Surrogate-model predictions

We ran ML-estimated HSE06 on substitutional P on the Hf site and an extra O atom between lattice sites on neighbouring sites in monoclinic HfO2 (remark: shallow levels aren't counted) and found that its thermodynamic -1/-3 level above the valence band is 4.48 eV.